Estimates for ideal, clean interfaces

Calculations on the ScAl3(111)/AlF3(0001) interface with ML-estimated r2SCAN+rVV10 (remark: this method failed a lab check: work of separation) yield a work of separation of 0.61 J/m².
Calculations on P63/mmc Hf(0001) on R-3m Bi4Se3(0001) with ML-estimated r2SCAN+rVV10 yield a work of separation of 2.99 J/m².
With ML-estimated r2SCAN+rVV10, we obtain for the interface between CoAl(110) and AlN(11−20) (remark: this method failed its lab check) a work of separation of 2.02 J/m².
With ML-estimated r2SCAN+rVV10, we obtain for the Tb(0001)/PrN(100) interface (remark: this method failed a lab check: work of separation) a work of separation of 2.06 J/m².
With ML-estimated r2SCAN+rVV10, we obtain for the RhTe(10-10)/hexagonal Si3N4(10-10) interface (remark: this method failed a lab check: work of separation) a work of separation of 1.12 J/m².
With ML-estimated r2SCAN+rVV10, we obtain for the TiAlN2(001) [rock salt (100)]/AgCoO2(10-10) interface (remark: this method failed a lab check: work of separation) a work of separation of 2.43 J/m².
With ML-estimated r2SCAN+rVV10, we obtain for Pm-3m CoGa(110) on Fd-3m ZnGa2O4(100) (remark: this method failed a lab check: work of separation) a work of separation of 1.45 J/m².
With ML-estimated r2SCAN+rVV10, we obtain for the FeNi3(110)/TaO2(100) interface a work of separation of 2.04 J/m².